Estimates, from a fitted model

# ML-estimated a-axis lattice constant [Å]
P4/nmm K3MoS4Cl, 8.29
P6$_{3}$ Y$_{3}$SiAgSe$_{7}$, 9.74
P63 Er3Mg0.15Zn0.35SiS7, 9.95
P-62m Ag$_{2}$Cl, 5.531
P4/mbm BaPr2CoO5, 7.29
P6/mmm NdGePb, 4.501
P63/m ScSi4Co3, 6.93
I4$_{1}$/amd Ni$_{2}$NF, 4.136
P4/nmm CrSeO, 3.670
Pm-3m YPPd$_{3}$, 5.655
P6$_{3}$/mmc KVCl$_{3}$, 6.68
P4mm KSi$_{2}$BiO$_{6}$, 7.57
P-3c1 Na$_{2}$Sn$_{4}$O$_{9}$, 8.86
Im-3m W$_{0.98}$Pd$_{0.007}$Ni$_{0.003}$Fe$_{0.01}$, 3.577
P-62m HoCuPb, 5.285
R-3 Mn0.33Zn0.67TiO3, 5.927
F-43m GaAsRu, 6.283
Pm-3m Mn$_{3}$TlC, 3.994
F-43m Sr$_{0.3}$Zn$_{0.7}$S, 6.84
R-3m Lu$_{0.304}$Mn$_{0.076}$Pb$_{0.43}$Bi$_{2.19}$Te$_{4}$, 4.439
P43212 Nd4GaSbSe9, 10.15
I41/acd SrZnH4O4, 8.73
P6$_{3}$/mmc Cu$_{2}$Na$_{3}$O$_{4}$, 4.163
I-42d NaZn$_{4}$P$_{3}$O$_{12}$, 9.49